Surrogate-model predictions

Crystal & Method & Remark & Work of separation [J/m²] \\
\hline
P63mc InN(0001)B on R-3m Sb2Te3(0001) & estimated r2SCAN+rVV10 & - & 0.67 \\
tetragonal Co2B(101) on a cubic Li2Te(111) substrate & estimated r2SCAN+rVV10 & this method failed a lab check: work of separation & 1.18 \\
cubic Co2MnSi(111) on an orthorhombic YGe3(010) substrate & estimated r2SCAN+rVV10 & - & 3.88 \\
Fm-3m HfN(100) on I4/mmm Sr4P2O(001) & estimated r2SCAN+rVV10 & this method failed a lab check: work of separation & 0.82 \\
cubic GaP(100) on a rhombohedral CdCN2(01-12) substrate & estimated r2SCAN+rVV10 & - & 0.8 \\
bcc Li(111) on a tetragonal HfSiS(001) substrate & estimated r2SCAN+rVV10 & - & 1.13 \\
cubic Co2MnGa(110) on a hexagonal Ru(0001) substrate & estimated r2SCAN+rVV10 & - & 5.08 \\
tetragonal ZrSiS(001) on a tetragonal FePt(001) substrate & estimated r2SCAN+rVV10 & - & 2.07 \\
hexagonal Zr5Al3C(0001) on a cubic TiRu(111) substrate & estimated r2SCAN+rVV10 & - & 4.38 \\
L10 MnPt(001) on a tetragonal ZrH2(101) substrate & estimated r2SCAN+rVV10 & - & 2.75 \\
Pmmn Cu3Ge(001) on I4/mcm Fe2B(001) & estimated r2SCAN+rVV10 & - & 3.3 \\
tetragonal InGaP2(112) [zincblende (110)] on a tetragonal ZnF2(100) substrate & estimated r2SCAN+rVV10 & - & 0.81 \\
cubic FeCo(110) on a fcc Cu(111) substrate & estimated r2SCAN+rVV10 & - & 3.69 \\
Fm-3m HfC(100) on Pa-3 CuS2(100) & estimated r2SCAN+rVV10 & - & 1.22 \\
fcc Pt(111) on a cubic HfRu(100) substrate & estimated r2SCAN+rVV10 & - & 6.25 \\
cubic LuS(100) on a tetragonal Pb2ZrTiO6(110) [perovskite (100)] substrate & estimated r2SCAN+rVV10 & this method failed a lab check: work of separation & 1.56 \\